Compound  Space group  Method  Result
Sr$_{3}$CoW$_{2}$O$_{12}$  Cmm2  ML-r2SCAN and HSE06  electronic permittivity 4.8
Y$_{2}$Sc$_{2}$CrWO$_{12}$  P$\bar{1}$  ML-DFT-r2SCAN  electronic permittivity by r2SCAN 4.9
SrTe$_{2}$  I4/mcm  ML-r2SCAN and r2SCAN+rVV10  electronic permittivity 8.0
NaCuPtO4  P-1  ML-DFT-HSE06  electronic permittivity 6.5
LiLaAlSbO$_{6}$  F$\bar{4}$3m  ML-DFT-r2SCAN  electronic permittivity by r2SCAN 3.9
ZnInAlS3Se  P1  ML-DFT-HSE06  electronic permittivity 5.2
YScWN$_{4}$  Pnma  ML-DFT-r2SCAN  electronic permittivity by r2SCAN 6.7
rubidium iodate  R3c  ML-DFT-r2SCAN  electronic permittivity by r2SCAN 3.2
RaSO4  Pnma  ML-DFT-HSE06  electronic permittivity 2.6
KSmP$_{2}$S$_{7}$  P2$_{1}$/c  ML-DFT-r2SCAN  electronic permittivity by r2SCAN 4.5
Na$_{3}$CsNbO$_{3}$F$_{3}$  R3c  ML-DFT-r2SCAN  electronic permittivity by r2SCAN 2.5
Mg$_{2}$Cd$_{2}$Si$_{3}$P$_{6}$S  P3m1  ML-r2SCANh  electronic permittivity 7.5
Na$_{2}$CaNpF$_{8}$  I$\bar{4}$m2  ML-DFT-HSE06  electronic permittivity 2.2
ZnAlPO4  Imma  ML-DFT-HSE06  electronic permittivity 3.4
BeCdGe$_{2}$Sb$_{4}$  I$\bar{4}$  ML-DFT-r2SCAN  electronic permittivity by r2SCAN 17
SrCu$_{2}$SiTe$_{4}$  I$\bar{4}$2m  ML-r2SCAN and r2SCAN+rVV10  electronic permittivity 9